# A fitted model's guesses for known or invented materials (not simulated directly)

a CrB-type TaB (010) contact to HfO2 (100) (P42/mnm) was studied in ML-r2SCAN+rVV10 with HSE06 band edges (remark: this method failed a lab check), where its ΦBp equals 4.1 eV.
Within ML-r2SCAN+rVV10 with HSE06 band edges, a trigonal TiTe2 (0001) contact to rhombohedral RbTmS2 (0001) (remark: this method failed a lab check; 4f levels left out) is found to have a ΦBp of 0.2 eV.
a hexagonal WC (10-10) contact to antifluorite Na2Te (111) was studied in ML-r2SCAN+rVV10 with HSE06 band edges (remark: this method failed a lab check), where its ΦBp equals 0.5 eV.
Pm-3m LaSn3(100) on Pnma Sr2Si(100) was studied in ML-r2SCAN+rVV10 with HSE06 band edges (remark: this method failed a lab check), where its ΦBp equals 0.5 eV.